Q: What does ML-r2SCAN+rVV10 give for TiRb2Te2O (P-1)?
A: The Young's modulus is 20.6 GPa.

Task: estimate the ML-DFT (LDA) result for NiPd2W (I4/mmm).
Answer: Young's modulus 273 GPa